Calculated results with some random noise added

HfZrO4 (Pc), Ta on Hf's site next to Y on Hf's site, an ordered alloy | approximate HSE | transition level above valence band (0/-1): 4.32 eV
α-Al2O3 (R-3c), C on O's site next to Ga on Al's site | approximate HSE (remark: C_O–Ga_Al(+6) may not be converged; C_O–Ga_Al(+4) may not be converged) | transition level above valence band (+6/+4): 0.91 eV